Learned estimates of DFT results.

[ML-r²SCAN+rVV10] R32 Ni3S2(10-11) on F-43m InP(100), fit 2: interface dipole barrier = -0.27 eV
[ML-r²SCAN+rVV10] I4/mcm TiSb2(101) on F-43m SiGe(110): interface dipole barrier = -0.56 eV
[ML-r²SCAN+rVV10] Fm-3m AcH2(110) on P42/mnm TiO2(100): interface dipole barrier = -3.60 eV
[ML-r²SCAN+rVV10] P3221 SiO2(01-11) on Pnma YF3(101): interface dipole barrier = 1.78 eV
[ML-r²SCAN+rVV10] Pm-3m Ca3BiN (110)/R-3m Bi2Te3 (0001) stack: interface dipole barrier = -2.11 eV
[ML-r²SCAN+rVV10] P42/mnm SnO2 (101)/Imma Zn2SnO4 (001) [spinel (100)] stack: interface dipole barrier = 1.00 eV
[ML-r²SCAN+rVV10] P-1 HfZrO4 (101) [baddeleyite (-101)]/R3m BaTiO3 (11-20) stack: interface dipole barrier = 0.66 eV
[ML-r²SCAN+rVV10] P4/mbm Hf3Si2(100) on Fm-3m CaF2(111): interface dipole barrier = 1.26 eV
[ML-r²SCAN+rVV10] Pnma Na2S5 (011)/P63mc AlN (10-10) stack: interface dipole barrier = -0.65 eV
[ML-r²SCAN+rVV10] C2/m MgV2O6 (10-1)/P63/mmc MoS2 (0001) stack: interface dipole barrier = 0.16 eV
[ML-r²SCAN+rVV10] I-42m Cu2CdGeTe4 (110)/Pnma Ba3GeO (010) stack: interface dipole barrier = 2.64 eV
[ML-r²SCAN+rVV10] P3121 GaPO4 (10-10)/P63mc AlN (10-10) stack, fit 2: interface dipole barrier = 1.14 eV
[ML-r²SCAN+rVV10] P4/nmm TmOI (001)/Immm Rb2PtS2 (001) stack: interface dipole barrier = 0.85 eV
[ML-r²SCAN+rVV10] Fm-3m PbSe (100)/R-3m GaGeTe (0001) stack, fit 2: interface dipole barrier = 0.05 eV
[ML-r²SCAN+rVV10] Fm-3m Na2Se(111) on I-42d CuInTe2(001), fit 2: interface dipole barrier = -1.47 eV
[ML-r²SCAN+rVV10] Im-3m Mo (111)/Pmc21 AlGaN2 (100) [wurtzite (11-20)] stack: interface dipole barrier = -0.31 eV
[ML-r²SCAN+rVV10] I41/amd TiO2(101) on P63/mmc LiO(10-12): interface dipole barrier = 1.54 eV
[ML-r²SCAN+rVV10] Pnma Ir3Si4(100) on Cmcm La3TaO7(001), fit 2: interface dipole barrier = 1.85 eV
[ML-r²SCAN+rVV10] P-1 CaGe2O5(10-1) on I-42d CuInS2(101): interface dipole barrier = -0.48 eV
[ML-r²SCAN+rVV10] P-43n Ag3PO4 (110)/I-42d CuInSe2 (110) stack, fit 2: interface dipole barrier = -0.18 eV
[ML-r²SCAN+rVV10] Fm-3m Rh (110)/I-42m Cu2HgGeS4 (103) stack, fit 2: interface dipole barrier = -0.74 eV
[ML-r²SCAN+rVV10] Pa-3 PdSb2(100) on Fm-3m Li2O(111), fit 2: interface dipole barrier = 1.04 eV
[ML-r²SCAN+rVV10] Ia-3 Ho2O3 (100)/P3121 Se (10-10) stack: interface dipole barrier = -0.83 eV
[ML-r²SCAN+rVV10] Pm-3m NbRh3(110) on F-43m ErNiSb(110): interface dipole barrier = 0.50 eV